We used a machine-learned model to estimate what the named method would give for every value below; these are not calculations or measurements. Some random noise has been added.

The short answer is that the ML-estimated r²SCAN+rVV10 work of separation for the Cu (001)-on-aluminium diboride-structured MgB2 (10-11) interface carrying 7.4 atoms/nm² of silicon (remark: this method has passed no lab check, and failed one on pairs that react) is 2.45 J/m2.
For a tantalum–yttrium defect pair (TaGe–YSi) in zinc-blende SiGe (ordered alloy structure), the ML-estimated DFT-HSE06 complex binding energy (neutral pair from neutral constituents, positive if bound) is 3.35 eV.
With ML-estimated DFT-HSE06, the binding energy (positive if they attract) (between neutral defects) for a zirconium–phosphorus defect pair (Zr<sub>Si</sub>–P<sub>O</sub>) in zircon-type HfSiO<sub>4</sub> is -0.1 eV.
The ML-estimated DFT-HSE06 functional places the total binding energy (fully separated minus clustered, neutral charge states throughout) for the vacancy-dopant cluster P2SiV in Ge at about 2.3 eV.
In ML-estimated DFT-r2SCAN, the work of adhesion (energy per area to part the interface into relaxed surfaces, leaving the impurity where the energy is lower) associated with the Cr (110)-on-rock salt-structured KCl (110) interface carrying a sheet density of 1.3e15 oxygen atoms per cm² (remark: not checked against measurements) is 0.3 J/m2.
Turning to a substitutional selenium atom at the SiGe (110) face beneath a layer of ScRh (remark: an idealized interface), the ML-estimated DFT-r2SCAN best-site segregation energy amounts to -1.2 eV.
Using ML-estimated DFT-HSE06, we find that the trapping energy (energy released when the neutral cluster binds one more neutral interstitial) for the complex formed when an extra nickel atom between lattice sites joins the In3V cluster in α-germanium is about 1.3 eV.
The ML-estimated DFT-r2SCAN functional places the segregation energy per dopant atom for the TiCu2Al (relaxed from COD 1541231)/Si (111) heterointerface hosting an interstitial manganese atom (remark: an idealized interface) at about -2.55 eV.
With the ML-estimated DFT-r2SCAN functional, the work of separation after relaxation for Cu (001)/anti-anatase-structured Mo2N (001) with chlorine at a dose of 1.2e15 cm^-2 between film and substrate (remark: not checked against measurements) works out to about 1.7 J/m2.
The ML-estimated DFT-HSE06 functional places the capture energy (drop in energy on adding one neutral interstitial to the neutral cluster) for the Nb_i defect added to a single Te4V defect in diamond cubic Si at 0.4 eV.
Property: association energy (> 0 is attractive) for neutral defects; system: Ru on Ca's site next to interstitial Cu in CaF2 (Fm-3m); ML-estimated DFT-HSE06 value: 1.37 eV.
The interface segregation energy (lowest-energy interface site minus semiconductor bulk site) obtained with ML-estimated DFT-r2SCAN for the Co_i defect at the interface of Nb3Ge on Si (001) (remark: an idealized interface) is -2.5 eV.
With the ML-estimated DFT-HSE06 functional, the binding energy for neutral pair from neutral constituents (isolated defects minus complex) for Mo on Si's site next to interstitial Na in diamond cubic Si (Fd-3m) works out to 1.1 eV.
